Q: What does ML-r2SCAN give for Sr3Sc3TaN5 [P4mm]?
A: The energy of formation is -1.38 eV per atom.

Task: estimate the ML-r²SCAN+rVV10 result for DyIrGe2 [Immm].
Answer: energy of formation -0.88 eV per atom

Task: estimate the ML-r2SCAN result for CsK3ZnO3 [Cc].
Answer: energy of formation -1.35 eV per atom

Q: What does ML-r²SCANh give for Sr2GaSiP [Pnnm]?
A: The energy of formation is -0.82 eV per atom.